Approximate values from a learned model for materials that may not exist (not calculations):

cobalt gallium oxide Co$_2$Ga$_4$O$_9$ (P-3, No. 147) by ML-r2SCAN -> E 310 GPa